We used a machine-learned model to estimate what the named method would give for every value below; these are not calculations or measurements. Some random noise has been added.

Here the interfacial work of separation for the interface between Ga (010) and molybdenum disilicide-type WSi₂ (101) containing 1.00 ML of O (remark: this method has passed no lab check, and failed one on pairs that react) is given by ML-r2SCAN+rVV10 as 1.6 J m⁻².
ML-r2SCAN+rVV10 interfacial work of separation for Mg (0001) on rock salt-type MgO (001) with Cl impurities at 8.3e14 cm⁻² between them (remark: this method failed a lab check: a work of adhesion's change between two substrates): about 0.4 J m⁻².
Going by ML-r2SCAN+rVV10, the relaxed separation energy per unit area for Pd (001) in contact with cubic perovskite-type SrMoO₃ (110) across an interface containing 3.4 atoms/nm² of F (remark: this method has passed no lab check, and failed one on pairs that react) should be 1.14 J m⁻².
With ML-r²SCAN, the work of separation after relaxation for the Pb (111)-on-ZrO₂ (-111) (baddeleyite type) interface carrying S at an areal density of 7.5 nm^-2 (remark: not checked against measurements) is 0.1 J m⁻².
Note that the ML-r²SCAN work of separation (relaxed, with the impurity staying on whichever surface gives the lower energy) for the Au (111)/Re-terminated rhenium diboride-type ReB₂ (0001) boundary decorated with 5.9 C atoms per square nanometre (remark: not checked against measurements) is about 2.2 J m⁻².
According to ML-r²SCAN, the relaxed film-substrate work of separation for an interface holding C at 0.60 monolayer coverage between Ag (001) and Ta-terminated TaN (0001) (ε-TaN type) (remark: not checked against measurements) equals 1.80 J m⁻².
According to ML-r2SCAN+rVV10, the relaxed work of separation for the Mo (110)/C-terminated ζ-Fe2N-type W₂C (110) boundary decorated with 1.1e15 H atoms per square centimetre (remark: this method has passed no lab check, and failed one on pairs that react) equals 2.7 J m⁻².
